# Machine-learning estimates (not calculations)

KBe2ScF8 [P21]; ML-r2SCAN + SOC; conduction spin splitting 1.6 meV
BaYAgSe2Te [Cmcm]; ML-r2SCAN + SOC; conduction spin splitting 0.0 meV
AuBrO₂Sr₂ [R3̄m, no. 166]; ML-r2SCAN + SOC; conduction spin splitting 0.0 meV
LaPtSb [Cm, no. 8]; ML-r2SCAN + SOC; conduction spin splitting 12.6 meV
Br₃CsKLi [Pbcn, no. 60]; ML-r2SCAN + SOC; conduction spin splitting 0.0 meV
CuKTe₃ [Cc, no. 9]; ML-r2SCAN + SOC; conduction spin splitting 25.2 meV
As₈Fr₆Ge₃Na₂Sr₂ [Pm, no. 6]; ML-r2SCAN + SOC; conduction spin splitting 0.2 meV
Ga₂Se₆Zn₃ [R3, no. 146]; ML-r2SCAN + SOC; conduction spin splitting 0.0 meV
CaI₁₀La₂Sn [C2/c, no. 15]; ML-r2SCAN + SOC; conduction spin splitting 0.0 meV
CaNaO₄Sb [Cmcm, no. 63]; ML-r2SCAN + SOC; conduction spin splitting 0.0 meV
Sr3BiI3 [Pm-3m]; ML-r2SCAN + SOC; conduction spin splitting 0.0 meV
RuTa2O7 [C2/c]; ML-r2SCAN + SOC; conduction spin splitting 0.0 meV